These calculated values have been blurred a little, so none is exact.

The table lists the approximate PBE0 (+/0) charge transition level above the VBM for a N atom occupying an O lattice site next to an Y atom occupying a Hf lattice site (N_O–Y_Hf) in HfSiO4 (hafnium orthosilicate) (I41/amd) (remark: the host may rearrange around N_O–Y_Hf(+1)) as 1.9 eV.
If you need the (2+/+) charge transition level above the VBM for a Sc atom occupying a Zr lattice site next to a Si atom occupying a Zr lattice site (Sc_Zr–Si_Zr) in m-zirconium oxide (remark: the host may rearrange around Sc_Zr–Si_Zr(+1); the host may rearrange around Sc_Zr–Si_Zr(+2)), approximate hybrid DFT (HSE06) gives 0.84 eV.
We consider C on O's site next to C on O's site in monoclinic HfO2 (P21/c) (remark: C_O–C_O(+8) may not be converged; C_O–C_O(+6) may not be converged; the host may rearrange around C_O–C_O(+8); a level of C_O–C_O may be missing), for which the approximate PBE0 (8+/6+) charge transition level above the VBM is 0.5 eV.
With the approximate DFT (r2SCAN) functional, the (+/0) charge transition level above the VBM for N on O's site next to a vacancy of O in α-quartz SiO2 (P3221) (remark: N_O–v_O(+1) has rearranged away from the named sites; N_O–v_O(0) has rearranged away from the named sites) works out to about 3.04 eV.
If you need the (6+/4+) charge transition level above the VBM for a C atom occupying an O lattice site next to a Si atom occupying a Hf lattice site (C_O–Si_Hf) in ordered Hf0.5Zr0.5O2 (Pc, an ordered alloy) (remark: the host may rearrange around C_O–Si_Hf(+6); C_O–Si_Hf(+6) may not be converged), approximate PBE0 gives 2.88 eV.
The approximate DFT (r2SCAN) (2-/3-) charge transition level above the VBM for a Mo vacancy next to interstitial H (V_Mo–H_i) in molybdenite (molybdenum(IV) sulfide) (P63/mmc) (remark: v_Mo–H_i(-3) may not be converged) is 1.04 eV.
With approximate hybrid DFT (HSE06), the (0/2-) charge transition level above the VBM for a Ga atom occupying a Si lattice site next to interstitial F (Ga_Si–F_i) in zinc-blende Si0.5Ge0.5 (F-43m, an ordered alloy) (remark: Ga_Si–F_i(0) can rearrange into a lower defect; Ga_Si–F_i can rearrange into a lower defect) is 0.42 eV.
For a N atom occupying an O lattice site next to a Si atom occupying an Al lattice site (N_O–Si_Al) in theta-aluminium oxide, the (2+/+) charge transition level above the VBM expected from approximate hybrid DFT (HSE06) is 0.2 eV.
The approximate hybrid DFT (HSE06) functional places the (+/0) charge transition level above the VBM for a B atom occupying a Mg lattice site next to a Li atom occupying a Mg lattice site (B_Mg–Li_Mg) in MgO (magnesia) at 0.47 eV.
The entry for a Mg atom occupying a Si lattice site next to a P atom occupying a Si lattice site (Mg_Si–P_Si) in 4H-silicon carbide records the approximate hybrid DFT (HSE06) (0/-) charge transition level above the VBM as 0.5 eV.
The approximate PBE0 number for the (+/0) charge transition level above the VBM of a Mo atom occupying a Ga lattice site (Mo_Ga) in beta-gallia (C2/m) is 3.3 eV.
In this work, the (0/2-) charge transition level above the VBM for a La atom occupying a Hf lattice site next to interstitial H (La_Hf–H_i) in m-hafnium dioxide at the approximate DFT (r2SCAN) level is 3.7 eV.
For interstitial F next to interstitial H (F_i–H_i) in InGaZnO4 (IGZO) (P2/m, an ordered alloy), we find the approximate PBE0 (+/0) charge transition level above the VBM to be 0.75 eV.
Next is Si on Al's site next to a vacancy of Al in θ-Al2O3 (C2/m) (remark: the host may rearrange around Si_Al–v_Al(-1)), where approximate DFT (r2SCAN) puts the (-/2-) charge transition level above the VBM at 1.5 eV.
The (+/0) charge transition level above the VBM for Be on Ga's site next to Ca on Ga's site in beta-Ga2O3 (C2/m) (remark: the host may rearrange around Be_Ga–Ca_Ga(+1)), according to approximate hybrid DFT (HSE06), is 0.34 eV.
For reference, the approximate DFT (r2SCAN) (0/-) charge transition level above the VBM for an aluminum–oxygen divacancy (V_Al–V_O) in theta-aluminium oxide is 0.96 eV.
Q: What is the approximate hybrid DFT (HSE06) (-/2-) charge transition level above the VBM for a Li atom occupying an Al lattice site next to a Li atom occupying an Al lattice site (Li_Al–Li_Al) in AlN (aluminum nitride) (remark: Li_Al–Li_Al can rearrange into a lower defect)? A: 1.5 eV.
